Compound & Space group & Method & Predicted energy gap [eV] \\
\hline
monoclinic Bi2Sr5 & C2/c, #15 & ML-hybrid DFT (HSE06) & 0.0 \\